# Surrogate-model predictions for possibly hypothetical materials (not simulated directly)

ML-HSE06 run on ordered Mg0.5Hg0.5Se in P-4m2, tetragonal, Gd_Mg center (remark: further charges may be stable; 4f levels left out) finished: (0/1+) charge transition level above the VBM = 1.51 eV
ML-r2SCAN run on Sc2Cu3Fe in P63/mmc finished: bulk modulus K = 114 GPa
ML-r2SCAN run on LaIn3GaBiTeO8 in P-1, triclinic finished: predicted electronic band gap = 1.59 eV
an ML model of a learned potential run on non-crystalline MgO-SiO2-Ta2O5-SrO (32.4 mol% SiO2, 8.1 mol% Ta2O5 and 5.4 mol% SrO, balance MgO) finished: density = 3.96 g/cm^3